Surrogate-model predictions

TiN(100) (Fm-3m)/YIr2(110) (Fd-3m) interface by ML-estimated r²SCAN+rVV10 => work of interfacial separation 2.58 J m⁻²
Ta(110) on LiTaO3(11−20) (lithium niobate structure) by ML-estimated r²SCAN+rVV10 (remark: this method failed a lab check: a work of adhesion's change between two substrates) => work of separation (WoS) 2.62 J m⁻²